Values estimated by a neural network for real and hypothetical materials (not simulated directly).

[ML-r²SCAN] V₄GaInN₂ (P6̄): E_form = -0.78 eV/atom
[ML-r²SCAN] SrMgPt (P-62m): modulus of elasticity in shear = 28.1 GPa